Output of a DFT surrogate (not first-principles results).

| compound | symmetry | method | result |
|---|---|---|---|
| Au(111) in contact with YVO4(100) (zircon structure) | - | ML-r2SCAN+rVV10 with HSE06 band edges | electron barrier height 0.74 eV |
| Li2KSbS4 | I-42m | ML-r2SCAN+rVV10 | predicted bandgap 2.52 eV |